Machine-learning estimates for real and hypothetical materials (not calculations):

Task: estimate the ML-r²SCAN+rVV10 result for NaInI3Br (P1).
Answer: m_e* 0.8 mₑ

Q: What does ML-r²SCAN give for CO3RbTl (No. 12)?
A: The m_e* is 0.8 mₑ.

Task: estimate the ML-r²SCAN result for S38Sb25 (No. 1).
Answer: m_e* 3 mₑ

Task: estimate the ML-r²SCAN+rVV10 result for BaCaRb2Sb2 (No. 20).
Answer: m_e* 0.4 mₑ

Q: What does ML-r²SCAN+rVV10 give for Li3Cu2Al5S10 (P21)?
A: The m_e* is 0.4 mₑ.

Task: estimate the ML-r²SCAN+rVV10 result for LiAsSeS (Cc).
Answer: m_e* 0.3 mₑ

Q: What does ML-r²SCAN give for CuAl3O5 (P21/m)?
A: The m_e* is 0.8 mₑ.

Task: estimate the ML-r²SCAN result for HgPd(BF4)F2 (P1).
Answer: m_e* 3 mₑ